ML-r2SCAN+rVV10 with HSE06 band edges gives interstitial H in KLuTe2 (space group R-3m) (remark: further charges may be stable) a transition level ε(0/-) measured from the VBM of 0.8 eV.

ML-r2SCAN+rVV10 with HSE06 band edges predicts that a S antisite on the Si site in OsSiS (space group Pmn2₁, No. 31) (in the growth environment that most promotes this defect) (remark: further charges may be stable) has a defect formation energy with E_F halfway between the VBM and CBM of 1.4 eV.

ML-DFT-r2SCAN predicts that the (101) surface of TiO2 (space group P21/c) has a VBM depth below vacuum of 7.5 eV.

ML-r2SCAN+rVV10 predicts that the (0001) surface of Rb2MnTl12I6Br10 (space group P3) (from the bulk band edges) has a VBM depth below vacuum of 5.5 eV.

ML-DFT-r2SCAN gives SrYBPt₅ (space group R-3, No. 148) a modulus of elasticity in shear of 45 GPa.

ML-DFT-r2SCAN predicts that Na(NH₃)₂Br (space group C2/c, No. 15) (temperature: 300) has an isotopically pure average lattice thermal conductivity at 300 K (r2SCAN, BTE) of 1.6 W m⁻¹ K⁻¹.

ML-r2SCAN+rVV10 gives Ca10Al2GeSb7As3 (space group I-42m) a K_0 of 46 GPa.

ML-DFT-r2SCAN gives Hf₂Nb₃InN (space group P6₃mc, No. 186) a formation enthalpy of -0.6 eV atom⁻¹.

ML-DFT-r2SCAN gives a neutral Zn-site vacancy in Zr₆PtZn₅ (space group Immm, No. 71) (zinc-rich environment) a formation enthalpy of 1.8 eV.

ML-DFT-HSE06 gives K₂RbTe₂O₁₂ (space group P-1, No. 2) an estimated energy band gap of 1.9 eV.

ML-r2SCAN+rVV10 predicts that monolayer PdS2 on Bi(01-12) has a W_ad (unrelaxed) of 0.4 J/m2.

ML-r2SCAN+rVV10 predicts that amorphous Ge18Sb20Sn62 (remark: a learned potential made the glass) has an elastic modulus of 45 GPa.

an ML model of a learned potential gives a-Ga₈Ge₂₄Se₆₈ a density ρ of 4.1 g/cc.

ML-DFT-HSE06 gives Tl₂PuO₅ (space group P4/mmm, No. 123) an estimated energy band gap of 2.1 eV.

ML-r2SCAN+rVV10 with HSE06 band edges gives Fm-3m Al(100) on Pnma YScO3(110) (remark: this method failed a lab check) an n-type SBH of 2.1 eV.

ML-DFT-r2SCAN gives one manganese and one palladium atom with their lattice sites swapped in MnPd₃ (space group Pm-3m, No. 221) (charge: 0) an energy cost of swapping two nearby atoms of 0.5 eV.